Surrogate-model predictions

We ran ML-hybrid DFT (HSE06) on an Ag–B defect pair (AgHf–BHf) in hafnia (HfO2) [Pca21, orthorhombic] (remark: shallow levels aren't counted) and found that its (0/+1) thermodynamic transition level above the valence band edge is 0.8 eV.
When a Hf–Ni defect pair (HfIn–NiIn) in cubic indium(III) oxide is calculated with ML-predicted hybrid DFT (HSE06) (remark: shallow levels aren't counted), the (0/+1) thermodynamic transition level above the valence band edge is 0.89 eV.
We ran estimated hybrid DFT (HSE06) on Ga on Al's site next to Ge on Al's site in theta-Al2O3 [C2/m] (remark: shallow levels aren't counted) and found that its (-1/+1) thermodynamic transition level above the valence band edge is 5.19 eV.
We ran ML-predicted hybrid DFT (HSE06) on a pair made of interstitial Cl and interstitial vanadium in 3C-silicon carbide [F-43m, cubic] (remark: shallow levels aren't counted) and found that its (+2/+3) thermodynamic transition level above the valence band edge is 0.41 eV.
We ran surrogate hybrid DFT (HSE06) on a Hf–Sb defect pair (HfGa–SbGa) in wurtzite gallium nitride (remark: shallow levels aren't counted) and found that its (+1/+2) thermodynamic transition level above the valence band edge is 2.96 eV.
When an Al–Fe defect pair (AlZn–FeZn) in B4 zinc oxide is calculated with ML-estimated hybrid DFT (HSE06) (remark: shallow levels aren't counted), the (+1/+2) thermodynamic transition level above the valence band edge is 1.31 eV.
When a Ge–Cu defect pair (Ge_{Ga}–Cu_{i}) in β-gallium(III) oxide [C2/m, monoclinic] is calculated with ML-predicted hybrid DFT (HSE06) (remark: shallow levels aren't counted), the (+2/+3) thermodynamic transition level above the valence band edge is 1.46 eV.
When a Ba–Sn defect pair (BaCe–SnCe) in ceria (cerium dioxide) [Fm-3m, cubic] is calculated with surrogate hybrid DFT (HSE06) (remark: shallow levels aren't counted), the (0/+1) thermodynamic transition level above the valence band edge is 0.54 eV.
When Be on Cu's site next to Na on Cu's site in Cu2O [Pn-3m] is calculated with surrogate hybrid DFT (HSE06) (remark: shallow levels aren't counted), the (0/+1) thermodynamic transition level above the valence band edge is 1.66 eV.
We ran ML-estimated hybrid DFT (HSE06) on a pair made of a Mg dopant on a La site and interstitial vanadium in hexagonal lanthana [P-3m1, trigonal] (remark: shallow levels aren't counted) and found that its (0/+1) thermodynamic transition level above the valence band edge is 3.53 eV.
When a Br–Mg defect pair (BrO–MgSi) in alpha-quartz silica [P3221, trigonal] is calculated with ML-predicted hybrid DFT (HSE06) (remark: shallow levels aren't counted), the (-1/0) thermodynamic transition level above the valence band edge is 2.61 eV.
We ran estimated hybrid DFT (HSE06) on a Sc–vacancy defect pair (ScZr–VZr) in monoclinic zirconium dioxide (remark: shallow levels aren't counted) and found that its (-2/-1) thermodynamic transition level above the valence band edge is 2.14 eV.
We ran ML-predicted hybrid DFT (HSE06) on a Bi–Pd defect pair (BiSi–PdSi) in diamond cubic silicon (remark: shallow levels aren't counted) and found that its (0/+1) thermodynamic transition level above the valence band edge is 0.5 eV.
We ran surrogate hybrid DFT (HSE06) on Mo on Al's site next to Sn on Al's site in wurtzite AlN [P63mc] (remark: shallow levels aren't counted) and found that its (-2/-1) thermodynamic transition level above the valence band edge is 5.04 eV.
We ran ML-predicted hybrid DFT (HSE06) on an Y–vacancy defect pair (YAl–VAl) in rhombohedral LAO (remark: shallow levels aren't counted) and found that its (-1/0) thermodynamic transition level above the valence band edge is 1.11 eV.
When an Al–Sc defect pair (AlHf–ScZr) in ordered Hf0.5Zr0.5O2 [Pc, monoclinic] (alloy in an ordered configuration) is calculated with ML-predicted hybrid DFT (HSE06) (remark: shallow levels aren't counted), the (+1/+2) thermodynamic transition level above the valence band edge is 0.46 eV.